Read every value below as a machine-learned estimate of what the stated method would give, not as a calculation or measurement. Some random noise has been added.

Method: surrogate r2SCAN; property: dopant segregation energy; structure: the CuZn (relaxed from COD 9008814)/Ge (111) interface with an interstitial Fe atom (remark: an idealized interface); value: about -1.6 eV.
As for a single Zn interstitial at the boundary between Si (110) and a film of ZrSi (remark: an idealized interface), the minimum segregation energy (interface minus semiconductor interior, at the most favourable site) with surrogate r2SCAN comes out at -1.6 eV.
Modelling an interface between amorphous Zr$_{0.9}$Al$_{0.1}$O$_{1.95}$ and Si (100) containing Ag at an interstitial site (remark: an idealized interface; a learned potential made the glass) with surrogate r2SCAN, one finds that the interfacial segregation energy (energy at the preferred interface site, taking the semiconductor interior as zero) is about -1.3 eV.
Using surrogate r2SCAN, we find that the interface segregation energy (lowest-energy interface site minus semiconductor bulk site) for one O atom in an interstitial position where amorphous B$_{0.9}$Hf$_{0.1}$O$_{1.55}$ meets Si (100) (remark: an idealized interface; a learned potential made the glass) is about -0.8 eV.
The surrogate r2SCAN number for the interface segregation energy of N on a host lattice site located at the Si (100)/amorphous Zr$_{0.7}$La$_{0.3}$O$_{1.85}$ boundary (remark: an idealized interface; a learned potential made the glass) is -2.3 eV.
The solute segregation energy (energy with the dopant at its preferred interface site less that with it in the semiconductor) for one Bi atom in place of a host Si atom at the interface of SiGe (100) with an overlayer of La$_5$Si$_3$ (relaxed from COD 1531377) (remark: an idealized interface), according to surrogate r2SCAN, is -2.1 eV.
Estimated interface segregation energy for substitutional As on the Si site at the junction of WC and Si (100) (remark: an idealized interface) (surrogate r2SCAN): -0.6 eV.
Within the surrogate r2SCAN approximation, the bulk-to-interface segregation energy for a single Ti interstitial at an interface site in the YGe/SiGe (110) stack (remark: an idealized interface) takes the value about -1.2 eV.
With exchange and correlation described by surrogate r2SCAN, the solute segregation energy (energy with the dopant at its preferred interface site less that with it in the semiconductor) for substitutional Al on the Si site at the plane of contact between Ca and Si (111) (remark: an idealized interface) is -0.78 eV.
For one vanadium atom in an interstitial position at the interface of Si (100) with an overlayer of amorphous Zr$_{0.9}$Al$_{0.1}$O$_{1.95}$ (remark: an idealized interface; a learned potential made the glass), the minimum segregation energy (interface minus semiconductor interior, at the most favourable site) at the surrogate r2SCAN level of theory is about -0.50 eV.
Note that the surrogate r2SCAN segregation energy (energy change on moving the dopant from inside the semiconductor to its most stable interface site) for Ga on the Si sublattice at the buried interface of Zr$_2$Ni-covered SiGe (100) (remark: an idealized interface) is -0.7 eV.
At the surrogate r2SCAN level, the segregation energy (energy change on moving the dopant from inside the semiconductor to its most stable interface site) for Al on Si (111) with C on a host lattice site at the interface (remark: an idealized interface) is -0.4 eV.
The minimum segregation energy (interface minus semiconductor interior, at the most favourable site) obtained with surrogate r2SCAN for the Te-on-Si substitution at the buried interface of HfZn$_2$-covered Si (110) (remark: an idealized interface) is -1.4 eV.
Here the segregation energy per atom (most stable interface position minus a position inside the semiconductor) for a single Ti interstitial in the interfacial region of ScIr/Si (110) (remark: an idealized interface) is given by surrogate r2SCAN as -1.4 eV.
For a system consisting of the HfH$_2$/Si (111) interface with the B-on-Si substitution (remark: an idealized interface), the surrogate r2SCAN segregation energy (minimum dopant energy over interface sites minus its energy within the semiconductor) is -0.8 eV.
